Surrogate-model predictions

{"formula": "Sc2O3", "case": "+2 state of W_i, bixbyite", "xc": "ML-HSE06", "rate-limiting migration barrier [eV]": 2.41}
{"formula": "ZrO2", "sg": "P42/nmc", "case": "La(i), q = +3, tetragonal", "xc": "estimated r2SCAN", "long-range migration barrier [eV]": 2.42}
{"formula": "wurtzite BeO", "case": "interstitial S atoms [-2]", "xc": "surrogate r2SCAN", "kinetic barrier to long-range diffusion [eV]": 1.27}
{"formula": "MgO", "sg": "Fm-3m", "case": "P migration by the vacancy mechanism, rock-salt, on O's site, paired with a vacancy of O, charge -1", "xc": "ML-r2SCAN", "long-range migration barrier [eV]": 4.95}
{"formula": "HfO2", "case": "Bi atom at an interstitial site [0], monoclinic", "xc": "estimated HSE06", "energy barrier for diffusion (excluding formation) [eV]": 1.94}
{"formula": "SiGe", "sg": "F-43m", "case": "0 state of Ni on interstitial sites, ordered zinc-blende", "xc": "estimated HSE06", "migration energy [eV]": 0.49}
{"formula": "YF3", "sg": "Pnma", "case": "As atom at an interstitial site in charge state +3, orthorhombic", "xc": "surrogate r2SCAN", "migration barrier [eV]": 1.8}
{"formula": "ZnTe", "case": "Ru on interstitial sites in the +1 charge state, zinc-blende", "xc": "estimated HSE06", "rate-limiting migration barrier [eV]": 0.87}
{"formula": "InP", "case": "Pd(i) carrying total charge +1, zinc-blende", "xc": "estimated HSE06", "rate-limiting migration barrier [eV]": 0.48}
{"formula": "CdTe", "sg": "F-43m", "case": "C migration by the interstitial mechanism, zinc-blende, charge +2", "xc": "estimated HSE06", "kinetic barrier to long-range diffusion [eV]": 0.95}
{"formula": "BAs", "sg": "F-43m", "case": "N interstitial, q = +3, zinc-blende", "xc": "ML-r2SCAN", "kinetic barrier to long-range diffusion [eV]": 1.69}
{"formula": "orthorhombic Si2N2O", "case": "+1 state of I in interstitial configuration", "xc": "estimated HSE06", "rate-limiting migration barrier [eV]": 0.73}